ML-r2SCAN+rVV10 predicts that a film of MgBr₂ (0001) on ε-GaSe (0001) (remark: this method failed a lab check) has a work of separation (WoS) of 0.2 J/m^2.
ML-r²SCAN gives TbY₆Mg₃Mn₄Cu₄ (space group P4₂/n) (remark: 4f levels left out) a predicted bandgap of 0.0 eV.
ML-r2SCAN+rVV10 with HSE06 band edges predicts that the TiSe₂/monolayer MoSe₂ contact (remark: this method failed a lab check) has an Ec − EF at the interface of 1.5 eV.
ML-r2SCAN+rVV10 gives Ca₂CdAs₂ (space group P3̄1c) a static relative permittivity of 18.
ML-r2SCAN+rVV10 with HSE06 band edges gives the Ba₄As₂O (001)/Cu₂CdGeSe₄ (001) heterojunction a VBO (Ba₄As₂O relative to Cu₂CdGeSe₄) of 0.5 eV.
ML-r2SCAN+rVV10 gives ordered Mg₀.₇₅Cd₀.₂₅S (space group Cmmm) a directionally averaged lattice thermal conductivity κl at 300 K for a monoisotopic composition (Peierls–Boltzmann equation, r2SCAN) of 5 W/mK.
ML-r²SCAN predicts that Na₃LuF₆ (space group R3) (temperature: 300) has a directionally averaged lattice thermal conductivity κl at 300 K for a monoisotopic composition (Peierls–Boltzmann equation, r2SCAN) of 1.9 W/mK.
ML-HSE06 gives HfZnPAs (space group R3̄m) a predicted bandgap of 0.0 eV.
ML-r²SCAN predicts that ScB₁₂ on AlN (0001) has a γ_int of 1.7 J/m^2.
ML-r2SCAN+rVV10 gives the Sn (100)/monolayer phosphorene contact a Wad (unrelaxed) of 0.5 J/m^2.
ML-r²SCAN predicts that the Rh impurity in Pd at T = 550 K has a grain-boundary segregation free energy ΔG_seg of -0.1 eV.
ML-r²SCAN predicts that Li₂SiO₃ (space group Cmc2₁) has a directionally averaged lattice thermal conductivity κl at 300 K for a monoisotopic composition (Peierls–Boltzmann equation, r2SCAN) of 14 W/mK.
ML-r2SCAN+rVV10 with HSE06 band edges gives an Ag (111) contact to NdBO₃ (100), fit 2 (remark: this method failed a lab check; 4f levels left out) an Ec − EF at the interface of 3.0 eV.
ML-r²SCAN predicts that NbRh on an amorphous SiO₂ substrate (remark: a learned potential made the glass; this method failed a lab check) has a WF_eff of 4.2 eV.
ML-HSE06+SOC predicts that the AlPSb (Sb content 93.75%)–InGaAs (In content 31.25%) heterointerface on InAs(001) (remark: this method failed a lab check) has a CBO (In₀.₃₁₂₅Ga₀.₆₈₇₅As relative to AlP₀.₀₆₂₅Sb₀.₉₃₇₅) of -1.2 eV.
ML-r²SCAN gives GdScO₃ (space group P6₃cm) (remark: without LO-TO splitting) a maximum zone-center phonon frequency (no LO-TO splitting) of 680 1/cm.
ML-r²SCAN gives Ba4Ta2O9 (space group P3m1) (remark: without LO-TO splitting) a maximum zone-center phonon frequency (no LO-TO splitting) of 811 1/cm.
ML-HSE06 predicts that La₄Rh₃AlO₁₂ (space group P1̄) has a ΔEf of -2.5 eV/atom.
ML-r²SCAN gives Zr₅Si₃Sb (space group P6₃/mcm) a predicted bandgap of 0.0 eV.
ML-r2SCAN+rVV10 predicts that amorphous Ti87Pb13 oxide (remark: a learned potential made the glass) has a Young's modulus E of 103 GPa.
ML-r²SCAN gives TcSc on an amorphous HfO₂ substrate (remark: a learned potential made the glass; this method failed a lab check) a WF_eff of 3.4 eV.
ML-r2SCAN, quasi-harmonic to first order gives Ti₄Nb₂B₄O₁₉ (space group C2/m) a r²SCAN orientation-averaged coefficient of linear thermal expansion at 300 K of 4 ppm/K.
ML-HSE06 gives Y₇BiS₅ (space group Cmcm) a predicted bandgap of 0.0 eV.
an ML model of a dielectric-dependent hybrid+SOC gives the β-(In₀.₂₅Ga₀.₇₅)₂O₃–β-AlIn₀.₅Ga₀.₅O₃ heterointerface on β-AlGaO₃(001) (remark: this method failed a lab check) a VBO (β-In₀.₅Ga₁.₅O₃ relative to β-AlIn₀.₅Ga₀.₅O₃) of 0.1 eV.
ML-r2SCAN+rVV10 with HSE06 band edges predicts that the Au (100)/monolayer BiOCl contact (remark: this method failed a lab check) has an Ec − EF at the interface of 0.0 eV.
ML-r2SCAN with HSE06's shift gives glassy Ta₀.₃₃Zr₀.₂₈Hf₀.₂₂Ti₀.₁₇O₂.₁₆₅ (remark: a learned potential made the glass; this method failed a lab check) a predicted Tauc optical gap of 4.5 eV.
ML-r²SCAN gives the (211) surface plane of Rh₂MnZr (space group Fm3̄m) an E_vac − EF of 3.8 eV.
ML-r²SCAN gives amorphous SiO2/HfO2 with an oxide layer of 75% Dy and 25% Pm (remark: a learned potential made the glass; this method failed a lab check; the HfO2 is largely crystalline) a gate threshold voltage shift of -0.43 V.
ML-r²SCAN gives Na₂Cd₄Te₁₅H₄Se₄O₅ (space group P1̄) (remark: without LO-TO splitting) a maximum zone-center phonon frequency (no LO-TO splitting) of 3142 1/cm.
ML-r²SCAN predicts that the (101̄0) surface plane of Mg₂Cr₃Zr (space group P6₃/mmc) has an E_vac − EF of 3.7 eV.
ML-r2SCAN+rVV10 gives CsCeAuSe₃ (space group Pm) an effective mass of electrons of 39 mₑ.
ML-r2SCAN+rVV10 predicts that MgNi5As4 (space group I41md) has a ΔEf of -0.3 eV/atom.